Machine-learning estimates, not calculations

Crystal  Functional  Remark  Result
orthorhombic YCuS2(001) with a cubic Ir(110) overlayer  ML-predicted r2SCAN+rVV10  this method failed a lab check: work of separation  work per unit area to separate the interface into two free surfaces 1.6 J m⁻²
hexagonal ZnO(0001)A with a hexagonal LiO(0001) overlayer  ML-predicted r2SCAN+rVV10  -  work per unit area to separate the interface into two free surfaces 1.8 J m⁻²
CoAl(110) on RuO2(101) (rutile structure)  ML-predicted r2SCAN+rVV10  this method has passed no lab check, and failed one on pairs that react  reversible work per unit area to separate the interface into two free surfaces 3.2 J m⁻²
Fm-3m Al(111) on Fd-3m MgCu2(100)  ML-predicted r2SCAN+rVV10  -  work per unit area to separate the interface into two free surfaces 2.6 J m⁻²
monoclinic As2Te3(100) with a fcc Pd(111) overlayer  ML-predicted r2SCAN+rVV10  this method failed a lab check: work of separation  work per unit area to separate the interface into two free surfaces 2.1 J m⁻²
Pm-3m TmAu(111) on Fddd TiSi2(001)  ML-predicted r2SCAN+rVV10  -  work per unit area to separate the interface into two free surfaces 2.8 J m⁻²
orthorhombic Sr2SnS4(100) with a cubic Laves phase YPt2(110) overlayer  ML-predicted r2SCAN+rVV10  this method failed a lab check: work of separation  work per unit area to separate the interface into two free surfaces 1.5 J m⁻²
cubic BaTe(100) with a cubic KBr(100) overlayer  ML-predicted r2SCAN+rVV10  -  work per unit area to separate the interface into two free surfaces 0.2 J m⁻²
Os(0001) on MoB(110) (α-MoB structure)  ML-predicted r2SCAN+rVV10  this method has passed no lab check, and failed one on pairs that react  reversible work per unit area to separate the interface into two free surfaces 4.7 J m⁻²
cubic RbBr(100) with a hexagonal CdS(11-20) overlayer  ML-predicted r2SCAN+rVV10  -  work per unit area to separate the interface into two free surfaces 0.4 J m⁻²
cubic Na2Se(111) with a monoclinic TiS3(001) overlayer  ML-predicted r2SCAN+rVV10  -  work per unit area to separate the interface into two free surfaces 0.3 J m⁻²
trigonal TiSe2(0001) with a fcc Au(111) overlayer  ML-predicted r2SCAN+rVV10  -  work per unit area to separate the interface into two free surfaces 0.9 J m⁻²
orthorhombic Pd3Te2(010) with a L12 Ni3Si(100) overlayer  ML-predicted r2SCAN+rVV10  -  work per unit area to separate the interface into two free surfaces 3.1 J m⁻²
hexagonal Mg(0001) with a tetragonal NbAs(101) overlayer  ML-predicted r2SCAN+rVV10  -  work per unit area to separate the interface into two free surfaces 2 J m⁻²
Ni(001) on C-terminated WC(0001) (tungsten carbide structure)  ML-predicted r2SCAN+rVV10  this method has passed no lab check, and failed one on pairs that react  reversible work per unit area to separate the interface into two free surfaces 6.4 J m⁻²
orthorhombic Fe3Al2Si4(010) with a hexagonal LiPd(0001) overlayer  ML-predicted r2SCAN+rVV10  -  work per unit area to separate the interface into two free surfaces 3.3 J m⁻²